compound  symmetry  theory  interband ε2 (1.25 eV)
HfCoPt2O8  I41md  ML-r2SCAN+U  3.18